ML-r²SCAN+rVV10 gives tetragonal NbAs(101) on a cubic BaSnO3(100) substrate (remark: this method failed a lab check) an ideal work of separation (W_sep) of 2.16 J m⁻².

ML-r²SCAN+rVV10 gives AlB2-type YSi2(10-11) on a tetragonal FePt(100) substrate (remark: this method failed a lab check) an ideal work of separation (W_sep) of 3.99 J m⁻².

ML-r²SCAN+rVV10 gives Imma BaAg2(011) on R-3m Sb2Te3(0001) (remark: this method failed a lab check) an ideal work of separation (W_sep) of 0.91 J m⁻².

ML-r²SCAN+rVV10 gives tetragonal Ta2Si(101) on a rhombohedral KLaO2(10-14) substrate, coincidence cell 2 (remark: this method failed a lab check) an ideal work of separation (W_sep) of 1.48 J m⁻².

ML-r²SCAN+rVV10 gives trigonal BaMg2P2(0001) on a cubic BaSnO3(100) substrate (remark: this method failed a lab check) an ideal work of separation (W_sep) of 2.12 J m⁻².

ML-r²SCAN+rVV10 predicts that P63/mmc Zr(0001) on Pmc21 ScAlN2(110) [wurtzite (10-10)], fit 2 (remark: this method failed a lab check) has an ideal work of separation (W_sep) of 2.77 J m⁻².

ML-r²SCAN+rVV10 gives cubic FeCo(110) on a tetragonal HfO2(001) substrate (remark: this method failed a lab check) an ideal work of separation (W_sep) of 1.63 J m⁻².

ML-r²SCAN+rVV10 predicts that A15 Nb3Au(100) on a hexagonal CrSb(0001) substrate (remark: this method failed a lab check) has an ideal work of separation (W_sep) of 3.52 J m⁻².